Compound; Space group; Case; Functional; Result
Sc6Te2Se; No. 12; -; ML-r2SCAN meta-GGA; elastic constant (C11) 122 GPa
gadolinium disilicate (Gd2Si2O7); No. 92; calculated at 300 K; ML-r2SCAN meta-GGA; lattice thermal conductivity (c) 4.4 W/(m K)
potassium dihydrogen orthovanadate (KVO2(OH)2); No. 19; -; ML-r2SCAN meta-GGA; density 2.43 g/cm³
Ba3Zn2Ge4; No. 12; -; ML-r2SCAN+rVV10; reflectance (550 nm) 42.1 %